Estimates from a network trained on simulations:

1. Li₄Ni₅O₁₀ [P1], (01-1) surface plane: ML-r²SCAN E_surf 0.9 J m-2
2. Ta(110) on MoN(10−11) (δ-MoN structure): ML-r2SCAN+rVV10 (remark: this method failed a lab check) work of separation 4.9 J m-2
3. Am₂O₂Cl [C2/m]: ML-r²SCAN E_form -3.0 eV atom⁻¹
4. AcNiB3O7 [Cmme], (001) surface, from the bulk band edges: ML-HSE06 IP 7.4 eV
5. zirconium tungstate [C2/c]: ML-HSE06 E_form -2.5 eV atom⁻¹
6. AcSiH [Cmcm]: ML-HSE06 predicted energy gap 0.0 eV
7. K₄Mg₂OsTaO₆F₆ [P3m1]: an ML model of an optimally tuned hybrid with spin-orbit coupling predicted energy gap 3.5 eV
8. Fe₀.₄₇Ni₀.₃₈Sr₀.₁₅ amorphous alloy: ML-r²SCAN (remark: a learned potential made the glass) material density 6.5 g/cm^3